Machine-learning estimates, not calculations

## wurtzite AlN (P63mc), Ga on N's site next to Ti on Al's site
estimated HSE06 results
remark: shallow levels aren't counted
+2/+1 level relative to the VBM: 1.56 eV

## bulk 2H-MoS2, Zn_Mo-Mo_i complex
surrogate HSE06 results
remark: shallow levels aren't counted
ε(-1/-2) − E_V: 1.4 eV

## diamond (C), nearest-neighbour configuration of the As_C substitutional defect and the Sc-on-C substitution
ML-estimated HSE06 results
charge-neutral pair binding energy: 3.84 eV

## zinc-blende GaSb (F-43m), first-neighbour pair formed by K at an interstitial site and substitutional P on the Ga site
ML-predicted HSE06 results
remark: shallow levels aren't counted
(+1/-1) level measured from the valence band maximum: 0.73 eV